Output of a DFT surrogate for materials that may not exist (not simulated directly)

We ran ML-DFT (r2SCAN) on BaNaLuSeS2 (Cmcm) and found that its estimated E_gap is 2.22 eV.